A fitted model's guesses:

## Mn9TcC2 (I4mm, #107)
ML-r2SCAN results
largest atom-resolved magnetic moment: 3.50 μ_B

## MnRh10Ga4Al5 (I4/m, #87)
ML-r2SCAN results
largest atom-resolved magnetic moment: 3.88 μ_B

## Ba16FeTa7Mo8O48 (I4/mmm, #139)
ML-r2SCANh results
largest atom-resolved magnetic moment: 3.61 μ_B

## Mn3Fe12CuO24 (P-6m2, #187)
ML-r2SCAN+U results
largest atom-resolved magnetic moment: 4.0 μ_B

## Ti2FeNiPbP (R3m, #160)
ML-PBEsol results
largest atom-resolved magnetic moment: 0.64 μ_B

## ScNi6Sn6 (P6/mmm)
ML-r2SCAN results
largest atom-resolved magnetic moment: 0.246 μ_B

## ErNi4Si (Cmmm)
ML-r2SCAN results
remark: 4f moments left out
largest atom-resolved magnetic moment: 0.188 μ_B

## Ra2CrMn2P2O2 (I-4m2)
ML-r2SCAN results
largest atom-resolved magnetic moment: 3.83 μ_B